Estimates, from a fitted model

# ML-estimated elastic stiffness c_11 [GPa]; ML-estimated formation energy [eV/at.]; ML-estimated volume per atom V₀ [Å³]; ML-estimated melting temperature [K]; ML-estimated thermal conductivity [W/(m K)]
HClO₃: 25.1, -0.28, 12.9, 263, 1.63
Ca3Co2Ge3O12: 247, -2.36, 11.4, 1840, 4.93
CaTaSi: 144, -0.45, 21, 1996, 10.4
antimony monophosphide: 121, -0.04, 24, 916, 9.2
Fe₀.₈P₀.₂: 233, -0.23, 11.6, 1311, 11.2
BCu₂Mn: 198, -0.08, 10.7, 1304, 26.6
FeAlCu2: 152, -0.13, 12.4, 1238, 41.0
Cu₂.₁₉₉₂Te₀.₇₅Al₀.₉₀₈₈Be₀.₁₄₂ (Fm3̄m, No. 225): 118, -0.20, 16.3, 1092, 19.4
FeLa: 62, 0.02, 24, 1125, 5.6
Eu2Ge2O7: 209, -2.72, 13.5, 1757, 4.37
PbHf₀.₇Ti₀.₃Fe₀.₀₀₉O₃: 188, -2.66, 13.7, 1553, 1.41
Mg₀.₉₉Mn₀.₀₁O₂H₂: 159, -1.92, 8.2, 1013, 15.7
ordered Cs₀.₅K₀.₅Cl (Fm3̄m, No. 225): 37.2, -2.27, 35, 938, 1.51
Ge₃La (Pm3̄m, No. 221): 104, -0.57, 22, 1396, 21.1
Mn₀.₀₆Os₀.₉₄S₂: 349, -0.50, 15.4, 1731, 13.4
Rb₃IO: 36.4, -1.42, 34, 845, 0.72
P₀.₀₃N₀.₉₇ (P6₃/mmc, No. 194): 4.95, 0.30, 18.8, 99.2, 1.74
SrSe₂H₂: 35.8, -0.96, 22, 756, 2.80
K₃AgCr₂O₈: 53, -1.79, 16.2, 927, 1.14
NiPt₄: 333, -0.03, 14.3, 1750, 57
Fe₀.₉₃Pd₀.₀₇: 212, 0.00, 12.2, 1611, 54
EuTi₀.₉₂Nb₀.₀₈O₃: 313, -3.44, 12.1, 2121, 3.35
Sr₀.₂Ca₀.₈ (P6₃/mmc, No. 194): 25.7, -0.04, 46, 953, 55
Ti₀.₆₉V₀.₃₁: 143, -0.01, 16.3, 1599, 14.4